Lu3ScBi2Te8 [P4/n, no. 85] | ML-r2SCAN+rVV10 | net magnetization 0.000 Bohr magnetons per atom
NbB2/InGaP2(110) Schottky junction | ML-r2SCAN with HSE06 band edges (remark: this method failed a lab check) | hole injection barrier 1.02 eV
Sc2OSe2 [P622, no. 177], at T = 300 K | ML-r2SCAN+rVV10 | heat-capacity-weighted mean anharmonic linewidth relative to frequency (%) 1.60
P2/c ScTaO4(110) on Ia-3 Gd2O3(110) | ML-r2SCAN+rVV10 | minimum interfacial distance 1.99 Å